Task: estimate the ML-r2SCAN+rVV10 result for Hf14.6Zr12.1Y8O65.3 glass (remark: a learned potential made the glass).
Answer: material density 7.13 g/cm³

Task: estimate the ML-r2SCAN+rVV10 result for InGeSiTe glass (atomic ratio In:Ge:Si:Te = 8:14:47:31) (remark: a learned potential made the glass).
Answer: material density 4.40 g/cm³